crystal & symmetry & theory & result \\
\hline
Zn5Se4O & R3m & ML-r²SCAN & Fröhlich α (electrons) 0.44 \\
Ac2Zr2O5S2 & I4/mmm, no. 139 & ML-r2SCAN + spin-orbit coupling & spin-splitting strength α in the conduction band 0.0000 eV Å \\
KSbBrF3 & P-1 & ML-r2SCAN shifted to the HSE06 gap & E_onset (direct absorption, α = 10/μm) 5.12 eV \\
CuCrAs2Se6 & C2, no. 5 & ML-r2SCAN+rVV10 and PBEsol+U & largest ωLO among the polar modes 284 cm-1 \\